At the ML-r2SCAN level, triclinic NF<sub>3</sub>·3HF (P1, triclinic) shows an ion-clamped dielectric constant (r²SCAN) of 1.86. According to ML-r2SCAN with HSE06's shift, glassy SiAlSrO<sub>x</sub> (Si:Al:Sr = 74:20:6) (remark: a learned potential made the glass; this method failed a lab check) has a predicted E<sub>Tauc</sub> of 6.88 eV. At the ML-r2SCAN with HSE06's shift level, glassy PZrTaO<sub>x</sub> (P:Zr:Ta = 70:17:13) (remark: a learned potential made the glass; this method failed a lab check) shows a predicted E<sub>Tauc</sub> of 5.34 eV. According to ML-r2SCAN+rVV10 with HSE06 band edges, Ti on Se's site in Hf3TiSe8 (R-3m) (in the growth that favours it most) (remark: further charges may be stable) has a ΔH<sub>f</sub> (E<sub>F</sub> = E<sub>VBM</sub> + E<sub>g</sub>/2) of 2.03 eV. According to ML-r2SCAN, tetragonal Be<sub>3</sub>TaMg<sub>2</sub>AsN<sub>4</sub> (P4/mmm, tetragonal) has a modulus of rigidity of 107 GPa. At the ML-r2SCAN+rVV10 level, trigonal Sn<sub>3</sub>Cu<sub>2</sub>Ca<sub>4</sub>BaSe<sub>12</sub> (P3<sub>1</sub>21, trigonal) shows a modulus of rigidity of 18.6 GPa. At the ML-r2SCAN+rVV10 level, glassy MgHfSiO<sub>x</sub> (Mg:Hf:Si = 73:25:2) (remark: a learned potential made the glass) shows a Young's modulus of 133 GPa. At the ML model of a dielectric-dependent hybrid+SOC level, the Ba<sub>0.5</sub>Sr<sub>0.5</sub>HfO<sub>3</sub>/LaYO<sub>3</sub> heterojunction, coherently strained to (001)-oriented Sr<sub>0.5</sub>Ca<sub>0.5</sub>Zr<sub>0.75</sub>Ti<sub>0.25</sub>O<sub>3</sub> (remark: this method failed a lab check) shows a valence band offset of Ba<sub>0.5</sub>Sr<sub>0.5</sub>HfO<sub>3</sub> with respect to LaYO<sub>3</sub> of -0.45 eV. At the ML-r2SCAN+rVV10 level, a neutral vacant Br site in monoclinic ScBiBr<sub>2</sub> (C2/c, monoclinic) (Br-rich) shows an energy of formation of 3.38 eV. According to ML-r2SCAN, Y5AgZn4 (P4/mmm) has a ΔE<sub>f</sub> of -0.38 eV atom⁻¹. At the ML-r2SCAN level, dilute-limit In incorporation in cubic tungsten (I-43m, cubic) shows a solution energy E<sub>sol</sub> (elemental solute reference) of 2.07 eV. According to ML-r2SCAN+rVV10 with HSE06 band edges, the Cu<sub>3</sub>Sn(021)/SrTiN<sub>2</sub>(001) interface (remark: this method failed a lab check) has a φ<sub>Bn</sub> of 0.50 eV. According to an ML model of a dielectric-dependent hybrid+SOC, the PbSn<sub>0.75</sub>Ti<sub>0.25</sub>O<sub>3</sub>/SrTi<sub>0.25</sub>Ge<sub>0.75</sub>O<sub>3</sub> heterojunction, coherently strained to (001)-oriented LaInO<sub>3</sub> (remark: this method failed a lab check) has a valence band offset of PbSn<sub>0.75</sub>Ti<sub>0.25</sub>O<sub>3</sub> with respect to SrTi<sub>0.25</sub>Ge<sub>0.75</sub>O<sub>3</sub> of 0.27 eV. At the ML-r2SCAN+U level, orthorhombic CoNaAsO<sub>4</sub> (Pnma, orthorhombic) shows a predicted bandgap energy of 3.03 eV. According to ML-r2SCAN+U, CuZn2(AsO4)2 (P-1) has a ΔE<sub>f</sub> of -1.45 eV atom⁻¹. At the ML-r2SCAN+rVV10 level, amorphous Sb20Ge12S53Te15 (remark: a learned potential made the glass) shows a Young's modulus of 18.1 GPa.